{"formula": "Ba2Cu3Al5", "sg": "Ibam", "case": "(101) surface", "xc": "ML-r2SCAN", "WF [eV]": 3.23}
{"formula": "Ti2HfSc3N6", "sg": "#12", "xc": "ML-r2SCAN", "plasma frequency [eV]": 5.26}
{"formula": "Be3BaO4", "sg": "#190", "xc": "ML-r2SCAN", "static εr": 9.5}
{"formula": "Ni2Mn2Th5N9", "sg": "Immm", "case": "neutral N vacancy, N-rich", "xc": "ML-r2SCAN", "defect formation enthalpy ΔHf [eV]": 1.56}
{"formula": "Pd4Au2Pt", "sg": "#12", "case": "(20-1) facet", "xc": "ML-RPBE", "WF [eV]": 5.07}
{"formula": "BaZrO3", "sg": "R-3c", "case": "Cl on O's site", "xc": "ML-r2SCAN with HSE06 band edges", "remark": "further charges may be stable", "E(0/+) - E_VBM [eV]": 4.70}
{"formula": "amorphous silicon zirconium oxynitride (Zr/(Si+Zr) = 0.14, N/(N+O) = 0.18)", "xc": "ML-r2SCAN+rVV10", "remark": "a learned potential made the glass", "mass density [g/cm^3]": 2.78}
{"formula": "Mg2LaP", "sg": "#63", "case": "(130) facet", "xc": "ML-r2SCAN", "WF [eV]": 3.20}
{"formula": "Fe4La5", "sg": "#62", "case": "(100) facet", "xc": "ML-r2SCAN", "WF [eV]": 2.54}
{"formula": "Sr2Mg3O5", "sg": "P2/m", "xc": "ML-r2SCAN", "shear modulus G [GPa]": 70}
{"formula": "interface of Al0.1875In0.8125As with AlAs on GaSb(110)", "xc": "ML-HSE06 + spin-orbit coupling", "remark": "this method failed a lab check", "electron barrier from In0.8125Al0.1875As into AlAs [eV]": 0.58}
{"formula": "monolayer Sb2Te3 on PdBi2", "xc": "ML-r2SCAN+rVV10", "unrelaxed interfacial cleavage energy [J/m²]": 0.37}
{"formula": "interface of Al0.625In0.375P with Al0.9375In0.0625Sb on In0.0625Al0.9375Sb(001)", "xc": "ML-HSE06 + spin-orbit coupling", "remark": "this method failed a lab check", "hole barrier from In0.375Al0.625P into In0.0625Al0.9375Sb [eV]": -0.45}
{"formula": "Bi5K11O11", "sg": "#8", "xc": "ML-r2SCAN+rVV10", "predicted bandgap energy [eV]": 0.64}
{"formula": "NbLiTeO6", "sg": "#146", "xc": "ML-r2SCAN", "remark": "without LO-TO splitting", "top zone-centre optical mode [1/cm]": 871}
{"formula": "V(110) coating on BaF2(111) (fluorite type)", "xc": "ML-r2SCAN+rVV10 with HSE06 band edges", "ΦBn [eV]": 2.14}
{"formula": "amorphous silicon magnesium oxynitride (Mg/(Si+Mg) = 0.46, N/(N+O) = 0.17)", "xc": "ML-r2SCAN with HSE06's shift", "remark": "a learned potential made the glass; this method failed a lab check", "predicted E_Tauc [eV]": 5.38}
{"formula": "PaSr2Cl8", "sg": "#12", "xc": "ML-r2SCAN+rVV10", "mh [mₑ]": 48}
{"formula": "interface of Ga0.375In0.625As with GaP on GaP(001)", "xc": "ML-HSE06 + spin-orbit coupling", "remark": "this method failed a lab check", "hole barrier from In0.625Ga0.375As into GaP [eV]": 0.93}
{"formula": "Ga6Sr5O14", "sg": "#14", "case": "Sc_Ga", "xc": "an ML model of the study of a defect (r2SCAN, against HSE06's band edges)", "remark": "further charges may be stable", "formation energy of the defect with the Fermi level at mid-gap, under growth conditions that favour it [eV]": 0.54}
{"formula": "VSbRu8Pt4", "sg": "R3m", "xc": "ML-r2SCAN", "predicted bandgap energy [eV]": 0.00}
{"formula": "monolayer ZrSe2 on Zr(0001)", "xc": "ML-r2SCAN+rVV10", "unrelaxed interfacial cleavage energy [J/m²]": 2.46}
{"formula": "La2Ni4TaBe3", "sg": "P-4m2", "xc": "ML-r2SCAN", "bulk elastic modulus [GPa]": 103}
{"formula": "BiLi2SbS4", "sg": "#31", "case": "Li–Bi exchange defect, charge: 0", "xc": "ML-r2SCAN+rVV10", "energy required to interchange two atoms on nearby lattice sites [eV]": 0.48}